crystal & functional & remark & n-type barrier height [eV] \\
\hline
monolayer arsenene on Au(100) & ML-r²SCAN+rVV10 with HSE06 band edges & this method failed a lab check & 0.73 \\